These calculated values have been blurred a little, so none is exact.

Approximate r2SCAN puts the relative energy (N-site substitution in the 6th GaN atomic layer vs. main interfacial site) for Al0.25Ga0.75N on (0001) GaN with Sb substitution for N at the interface (2D concentration of 2.85×10¹⁴ atoms per cm²) at -0.01 eV.
Estimated energy difference ΔE (substitutional site in the 2nd Si atomic plane minus main interfacial site) for C in place of Ge or Si at the interface of Si0.75Ge0.25 on Si(110) (1.19×10¹⁴ per cm²) (remark: the alloy is an ordered stand-in) (approximate r2SCAN): about 0.04 eV.
For Sc substituting for Ga or In at the In0.5Ga0.5As/InP(001) interface (2D concentration of 1.43×10¹⁴ atoms per cm²), the energy relative to the main interface site (In site, third atomic layer of InP) at the approximate HSE06 level of theory is about -0.03 eV.
Estimated energy with respect to the main interfacial site when replacing phosphorus in the first atomic layer of In0.5Ga0.5P for In0.5Al0.5P on (001) In0.5Ga0.5P with S substitution for P at the interface (2D concentration of 1.55×10¹⁴ atoms per cm²) (approximate HSE06): 0.01 eV.
System: InAs on (001) GaSb with Bi substitution for Sb at the interface (2D concentration of 1.33×10¹⁴ atoms per cm²); functional: approximate r2SCAN; energy with respect to the main interfacial site when replacing antimony in the first atomic layer of GaSb: 0.0 eV.
